Estimated by a model fitted to DFT

estimated r2SCAN predicts that Nb migration by the interstitial mechanism in CdTe (space group F-43m) (zinc-blende, charge 0) has a migration barrier of 1 eV.
ML-HSE06 gives Mn_i-O_i in diamond cubic Si (space group No. 227) an Eb (> 0 is attractive) for Mn_i[1+] + O_i[0] -> (Mn_i–O_i)[1+] of 0.83 eV.
ML-estimated HSE06 gives H_i-Li_i in rutile SnO2 an Eb (> 0 is attractive) for H_i[1+] + Li_i[1+] -> (H_i–Li_i)[2+] of -0.24 eV.
ML-predicted HSE06 predicts that vacancy-assisted diffusion of substitutional fluorine on phosphorus sites in zinc blende GaP (-1 charge state) has a migration barrier of 2.63 eV.
surrogate HSE06 predicts that Cd on In's site next to interstitial Fe in bixbyite In2O3 (space group Ia-3) has an Eb (> 0 is attractive) for neutral pair from neutral constituents of 2.58 eV.
ML-HSE06 predicts that F_O-Mn_i in rhombohedral LaAlO3 (space group No. 167) (remark: shallow levels aren't counted) has a (4+/5+) level relative to the valence band maximum of 0.86 eV.
estimated r2SCAN predicts that interstitial vanadium diffusion in α-quartz GeO2 (+1 charge state) has a migration barrier of 1.11 eV.
ML-predicted HSE06 predicts that C on Zr's site next to Y on Zr's site in monoclinic ZrO2 (space group P21/c) has an Eb (> 0 is attractive) for C_Zr[2+] + Y_Zr[0] -> (C_Zr–Y_Zr)[2+] of 1.18 eV.
ML-estimated HSE06 predicts that F_N-K_i in wurtzite GaN has an Eb (> 0 is attractive) for F_N[2+] + K_i[1+] -> (F_N–K_i)[3+] of -0.91 eV.
ML-HSE06 gives Zn_Al-N_i in alpha-Al2O3 (remark: shallow levels aren't counted) a (1-/0) level relative to the valence band maximum of 3.39 eV.
ML-HSE06 gives In_C-Mn_i in C (space group No. 227) an Eb (> 0 is attractive) for In_C[1-] + Mn_i[2+] -> (In_C–Mn_i)[1+] of 3.41 eV.
surrogate HSE06 predicts that As on S's site next to Be on Mo's site in 2H-MoS2 (space group P63/mmc) has an Eb (> 0 is attractive) for As_S[1-] + Be_Mo[1-] -> (As_S–Be_Mo)[2-] of 0.42 eV.
surrogate HSE06 predicts that K on Al's site next to interstitial H in wurtzite AlN (space group P63mc) (remark: shallow levels aren't counted) has a (3-/1-) level relative to the valence band maximum of 4.85 eV.
ML-predicted HSE06 gives a silicon monovacancy paired with vanadium at an interstitial site in zinc blende SiGe (ordered arrangement of the alloy atoms) (remark: shallow levels aren't counted) a (0/1+) level relative to the valence band maximum of 0.14 eV.
estimated HSE06 predicts that Mg_Ga-Na_i in InGaZnO4 (space group No. 10) (ordered arrangement of the alloy atoms) has an Eb (> 0 is attractive) for EF at midgap of 0.5 eV.
surrogate HSE06 predicts that F_As-Si_Al in zinc blende AlAs (space group No. 216) has an Eb (> 0 is attractive) for F_As[0] + Si_Al[1+] -> (F_As–Si_Al)[1+] of 0.64 eV.
ML-HSE06 predicts that Si on Sc's site next to Ta on Sc's site in cubic Sc2O3 (space group Ia-3) has an Eb (> 0 is attractive) for Si_Sc[1-] + Ta_Sc[1+] -> (Si_Sc–Ta_Sc)[0] of 0.77 eV.
ML-HSE06 gives F_O-Cr_i in wurtzite ZnO (space group No. 186) an Eb (> 0 is attractive) for F_O[1+] + Cr_i[2+] -> (F_O–Cr_i)[3+] of -1.08 eV.
ML-estimated HSE06 predicts that V_Si-C_i in quartz (SiO2) (space group No. 154) has an Eb (> 0 is attractive) for EF at the CBM of -1.68 eV.
ML-HSE06 predicts that V_Hf-N_i in monoclinic HfO2 (space group No. 14) has an Eb (> 0 is attractive) for V_Hf[4-] + N_i[2+] -> (V_Hf–N_i)[2-] of 4.74 eV.
ML-HSE06 gives P_Zr-Sr_Zr in ZrSiO4 (space group No. 141) an Eb (> 0 is attractive) for P_Zr[1+] + Sr_Zr[1-] -> (P_Zr–Sr_Zr)[0] of 1.16 eV.
ML-predicted r2SCAN predicts that interstitial cadmium diffusion in cuprite Cu2O (+2 charge state) has a migration barrier of 0.36 eV.
ML-HSE06 predicts that Mg_Ge-F_i in α-Ge has an Eb (> 0 is attractive) for neutral pair from neutral constituents of 1.55 eV.
ML-HSE06 gives Sn_Si-Sn_Si in Si2N2O (space group No. 36) an Eb (> 0 is attractive) for Sn_Si[2-] + Sn_Si[0] -> (Sn_Si–Sn_Si)[2-] of 0.37 eV.